Machine-learning estimates for known or invented materials

compound	symmetry	theory	reflectance at a wavelength of 450 nm [%]
SrMg₂Cu	Cmcm, orthorhombic	ML-r2SCAN	66.7
TaRh₂Al₈	Immm, orthorhombic	ML-r2SCAN	48.5
Co2Ni9Ta	P4/mmm	ML-r2SCAN	62.5
Sr₃Ni₈Sb	R3m, rhombohedral	ML-r2SCAN	47.1
La₆USiPd₂Ru₅	R3, rhombohedral	ML-r2SCAN	54.4
Sc₅Pd₂Rh₂Ga	P1, triclinic	ML-r2SCAN	38.8
CaSc₂Au₄In	R3̄m, rhombohedral	ML-r2SCAN	50.1
V₄Ag₃Ge	R3̄m, rhombohedral	ML-r2SCAN	54.3
Pd5InZn4	P4/mmm	ML-r2SCAN	41.8
Sr2Ir4Sn3Sb	P-4m2	ML-r2SCAN	44.4
ScPdIn₅	P4/mmm, tetragonal	ML-r2SCAN	61.9
SrCaMgSn₄Pt₃	P4/nmm, tetragonal	ML-r2SCAN	43.1